Surrogate-model predictions

Compound & Theory & Remark & Interfacial work of separation [J/m^2] \\
\hline
Im-3m Ta(110) on P4/nmm BaHCl(001) & ML-predicted r²SCAN+rVV10 & this method failed a lab check: work of separation & 0.64 \\
Fe3Al2Si4(010) on BaTe(100) & ML-predicted r²SCAN+rVV10 & this method failed a lab check: work of separation & 0.82 \\
VH2(111) on WN(0001) & ML-predicted r²SCAN+rVV10 & - & 5.18 \\
I4/mmm Gd2BiO2(101) on P6/mmm TaB2(10-11) & ML-predicted r²SCAN+rVV10 & - & 1.5 \\
ZrSi2(021) on TiB(001) & ML-predicted r²SCAN+rVV10 & - & 3.43 \\
CrB(010) on Pd13Te3(100) & ML-predicted r²SCAN+rVV10 & - & 3.86 \\
ZrNi3(10-11) on Ba2ZnAs2(110) & ML-predicted r²SCAN+rVV10 & this method failed a lab check: work of separation & 1.59 \\
P63/mmc Ti3AlC2(0001) on I-42d MgGeP2(110) & ML-predicted r²SCAN+rVV10 & this method failed a lab check: work of separation & 3.22 \\
Fd-3m YPt2(111) on Pm-3m YMg(110) & ML-predicted r²SCAN+rVV10 & - & 3.35 \\
ScRh3(100) on TaB2(10-12) & ML-predicted r²SCAN+rVV10 & - & 5.22 \\
I41/amd YSi2(103) on Pnnm RuSb2(010) & ML-predicted r²SCAN+rVV10 & this method failed a lab check: work of separation & 1.42 \\
Cs(100) on PbZrO3(001) & ML-predicted r²SCAN+rVV10 & this method failed a lab check: work of separation & 0.65 \\
Sn(100) on MgSiAs2(110) & ML-predicted r²SCAN+rVV10 & this method failed a lab check: work of separation & 0.76 \\
hexagonal MoTe2(0001) on cubic HfO2(110) & ML-predicted r²SCAN+rVV10 & - & 0.44 \\
PtSi(101) on VP(10-10) & ML-predicted r²SCAN+rVV10 & - & 1.98 \\
I-42d CuPN2(101) on P42/mnm ZnSb2O6(100) & ML-predicted r²SCAN+rVV10 & - & 1.33 \\